However they are worded, all statements below give machine-learned estimates of the named method's results, not calculations or measurements. Some random noise has been added.

The entry for one ruthenium atom in an interstitial position placed at the Mo<sub>3</sub>Ge-on-Si (100) interface (remark: an idealized interface) records the ML-r2SCAN segregation energy as about -2.30 eV.
Our ML-r2SCAN estimate of the dopant segregation energy (positive if the dopant prefers the semiconductor interior to every interface site) for the LaIr<sub>5</sub>/Si (111) interface with interstitial scandium (remark: an idealized interface) is -2.43 eV.
Note that the ML-r2SCAN solute segregation energy (energy with the dopant at its preferred interface site less that with it in the semiconductor) for the Ga<sub>0.9</sub>Al<sub>0.1</sub>O<sub>1.5</sub>/Si (100) interface with zinc on the Si sublattice (remark: an idealized interface; a learned potential made the glass) is 0.06 eV.
ML-r2SCAN predicts the dopant segregation energy (positive if the dopant prefers the semiconductor interior to every interface site) for YRh<sub>2</sub> on Si (100) with the germanium-on-Si substitution at the interface (remark: an idealized interface) to be 0.2 eV.
ML-r2SCAN puts the interface segregation energy for the ScB<sub>2</sub>/Si (100) heterointerface hosting indium occupying one Si site (remark: an idealized interface) at -1.2 eV.
Question: For the W<sub>5</sub>Si<sub>3</sub> (W5Si3 type)/Si (111) interface with the Mg_Si substitutional defect (remark: an idealized interface), what is the best-site segregation energy (interface minus semiconductor interior) in ML-r2SCAN? Answer: -3.33 eV.
The ML-r2SCAN segregation energy for V<sub>3</sub>Sn on Si (110) with an interstitial silver atom at the interface (remark: an idealized interface) is -1.8 eV.
Using ML-r2SCAN, we find that the bulk-to-interface transfer energy (dopant energy at the best interface site minus that in the semiconductor) for one scandium atom in an interstitial position at the interface that Ge (110) forms with TaGe<sub>2</sub> (remark: an idealized interface) is -2.81 eV.
With exchange and correlation described by ML-r2SCAN, the interfacial dopant segregation energy for a single zinc interstitial at an interface site in the TiCr<sub>2</sub>/Si (111) stack (remark: an idealized interface) is about -1.99 eV.
Evaluating the segregation energy (final minus initial energy as the dopant leaves the semiconductor interior for the best interface site) for an interface between ErBi and Si (111) containing the nitrogen-on-Si substitution (remark: an idealized interface) with ML-r2SCAN gives about -2.5 eV.
Estimated minimum segregation energy (interface minus semiconductor interior, at the most favourable site) for an interface between Al<sub>2</sub>O<sub>3</sub> and Si (100) containing an interstitial ruthenium atom (remark: an idealized interface; a learned potential made the glass) (ML-r2SCAN): -0.1 eV.
With exchange and correlation described by ML-r2SCAN, the dopant segregation energy for titanium at an interstitial site at the plane of contact between Cu and Si (110) (remark: an idealized interface) is -1.7 eV.
Density functional theory with ML-r2SCAN puts the segregation energy (minimum dopant energy over interface sites minus its energy within the semiconductor) for a single tin atom replacing Si at the interface of Ru on Si (110) (remark: an idealized interface) at about -0.5 eV.
Q: What is the ML-r2SCAN segregation energy (dopant energy at the best interface site minus that inside the semiconductor) for a single oxygen interstitial at the interface of Si (110) with an overlayer of Ga (remark: an idealized interface)? A: -0.19 eV.
